Estimated by a model fitted to DFT

Formula & Symmetry & Case & Functional & Remark & Ε(+1/0) above the valence band maximum [eV] \\
\hline
θ-Al2O3 & C2/m & Ca_Al-Li_i complex & ML-predicted HSE06 & shallow levels aren't counted & 0.46 \\